Nb5Co9Ag3N2 [I4_1/amd] was studied in ML-DFT-r2SCAN, where its ρλ along the worst axis equals 65 ×10⁻¹⁶ Ω m².
InSiPt2Rh9 [Pmm2] was studied in ML-DFT-r2SCAN, where its K/μ equals 2.62.
Ho2Al9 [P2_1/c] was studied in ML-DFT-r2SCAN, where its vib. free energy (600 K) equals -122 meV/atom.
Within ML-r2SCAN+rVV10, BaSn2O3 [Pnna] is found to have a valence-band separation Ev1 − Ev2 of 0.127 eV.
Ta14NbRu [Cmmm] was studied in ML-DFT-r2SCAN, where its C12 equals 163 GPa.
Within ML-DFT-r2SCAN, Na2ThFe4Si2P2 [Pmmm] is found to have a cohesive energy of 4.31 eV per atom.
Ni15N28 [P1] was studied in ML-r2SCAN+U, where its ν equals 0.267.
Within ML-DFT-HSE06, Li2Mg3SnP4 [Cm] is found to have a predicted Eg (direct) of 1.40 eV.
Within ML-DFT-r2SCAN, Li2CaSnSe4 [I-42m] is found to have an average volume per atom of 24.4 Å^3/atom.
Within ML-DFT-r2SCAN, Li6Tb5Tl3Cd2Ag [Cm] is found to have a reflectivity at the dip of 45.0 %.
Sr6YAl(BO3)6 [R-3] was studied in ML-DFT-r2SCAN, where its net spin moment equals 0.000 μB/atom.
Within ML-DFT-r2SCAN, Ru5Rh2Al4 [Pbam] is found to have a net spin moment of 0.001 μB/atom.
Within ML-r2SCAN+U, Ta(SO4)Cl [P-1] is found to have a zero-point vibrational energy of 75 meV/atom.
Hf2TaGe2 [P4/mbm] was studied in ML-DFT-r2SCAN, where its reflectance at a wavelength of 650 nm equals 48.8 %.
Within ML-DFT-r2SCAN, ZnNi4Ir2 [C2/m] is found to have an incompressibility K of 230 GPa.
Within ML-DFT-r2SCAN, CaTi4(PaO4)6 [R-3] (calculated at 300 K) is found to have a CV of 2.60 MJ/(m³ K).